Neural-network predictions for materials that may not exist (not calculations):

Formula & Symmetry & Functional & Remark & Estimated energy band gap [eV] \\
\hline
trigonal LuMg4SbSe6F2 & P-3m1, no. 164 & ML-HSE06 & - & 1.51 \\
orthorhombic MgSb2O(PO4)2 & Pnma, no. 62 & ML-HSE06 & - & 4.76 \\
rhombohedral YTl4S8 & R-3m, no. 166 & ML-HSE06 & - & 0.00 \\
tetragonal CuMgInTe3 & I-42d, no. 122 & ML-HSE06 & - & 1.56 \\
trigonal Cs3NaZn2F8 & P-3m1, no. 164 & ML-HSE06 & - & 7.22 \\
monoclinic Cu4CoSn2S7 & C2, no. 5 & ML-HSE06 & - & 1.20 \\
monoclinic CoSn4O5 & P21, no. 4 & ML-HSE06 & - & 1.87 \\
trigonal SrPr4Hf4O15 & P-3c1, no. 165 & ML-G0W0 with spin-orbit coupling & 4f levels left out & 6.33 \\